- interface of β-Al0.25In0.25Ga1.5O3 with β-In0.5Al1.5O3, coherently strained to (010)-oriented β-Al0.5In0.5GaO3: an ML model of a dielectric-dependent hybrid+SOC (remark: this method failed a lab check) CBM of the second layer relative to the first layer 0.81 eV
- Ni3Mg2Si (No. 166), diffusion of interstitial nickel, path: the easiest: ML-r²SCAN on a learned potential's paths activation energy for migration 0.42 eV
- RaBaSb2Cl2O4 (No. 63): ML-r2SCAN κL (avg., isotopically pure, 300 K, r2SCAN-BTE) 1.87 W/mK
- diamond-structured C (111)/Os (0001) interface: ML-r²SCAN+rVV10 with HSE06 band edges electron barrier height 4.09 eV
- Pd3U3Si4 (No. 220), neutral palladium vacancy, Pd-rich: ML-r2SCAN E_f 2.06 eV
- YAlIr2 (Cmcm), (151) surface: ML-r2SCAN vacuum work function 3.96 eV
- glassy Fe0.52Co0.4Ta0.08: ML-r2SCAN (remark: a learned potential made the glass; the modulus is about 15% above a fully relaxed glass's) elastic modulus 160 GPa
- single-layer SnO supported on Cu (100): ML-r²SCAN+rVV10 with HSE06 band edges (remark: this method failed a lab check) electron barrier height 1.59 eV
- glassy Co0.75Al0.17Si0.08: ML-r2SCAN (remark: a learned potential made the glass; the modulus is about 15% above a fully relaxed glass's) elastic modulus 159 GPa
- ScAs/AlGaN2 (000-1) stack: ML-r2SCAN energy per unit interface area 1.16 J/m2
- Zr3PbO7 (No. 1): ML-r²SCAN+U shear modulus 71 GPa
- CoSi2 (111)/Al3Sc (111) interface: ML-r²SCAN+rVV10 (remark: this method failed a lab check) W_sep 2.78 J/m2
- NiSr3Ti4O12 (P4/mmm), O migration by the vacancy mechanism, charge: -2, path: the easiest: ML-r²SCAN on a learned potential's paths activation energy for migration 0.69 eV
- Mo2Cs3O8H (No. 166): ML-r2SCAN hole eff. mass 12.3 mₑ
- Ti2Ga3 on O-terminated diamond(001): ML-r²SCAN with HSE06 band edges (remark: this method failed a lab check) electron barrier height 2.99 eV
- Zr-terminated SrZrO3 (101)/Al (111) interface: ML-r²SCAN+rVV10 (remark: this method failed a lab check) W_sep 1.21 J/m2